Surrogate-model predictions

With ML-HSE06, we obtain for a nearest-neighbor pair of an O atom at an interstitial site and Ag in place of one Si atom in 4H-SiC (P63mc) (remark: shallow levels aren't counted) a thermodynamic charge transition level (-1/-2) from the valence band of 2 eV.
With ML-predicted HSE06, we obtain for Ca at a site normally held by Hf and N on the O sublattice side by side in polar orthorhombic HfO2 a complex binding energy, Ca_Hf(-1) + N_O(+3) → Ca_Hf–N_O(+2) of 2.27 eV.
Calculations on Sc on the Al site beside P on the Al site in θ-Al2O3 with ML-HSE06 yield a binding energy (positive if they attract) (Fermi level at the valence band's top) of 0.1 eV.
With ML-predicted HSE06, we obtain for Cu at an interstitial site next to the Sn_Ge substitutional defect in germanium a binding energy (positive if they attract) (Fermi level at mid-gap) of 0 eV.
With ML-estimated HSE06, we obtain for a complex of germanium in place of one silicon atom and interstitial carbon in quartz (SiO2) (P3221) a pair binding energy at total charge +1 of 0.28 eV.
With ML-HSE06, we obtain for substitutional Li on the Ga sublattice paired with a Cu interstitial in wurtzite GaN (remark: shallow levels aren't counted) a ε(0/-1) above the valence band maximum of 1.78 eV.
Calculations on the Ta_Si-N_i pair in β-Si3N4 with surrogate HSE06 yield an energy lowering upon pairing, Ta_Si(+1) + N_i(+1) → Ta_Si–N_i(+2) of -0.44 eV.
With ML-HSE06, we obtain for the Au_Si-Co_i pair in diamond cubic Si (Fd-3m) a binding energy of the complex formed via Au_Si(-1) + Co_i(0) → Au_Si–Co_i(-1) of 1.36 eV.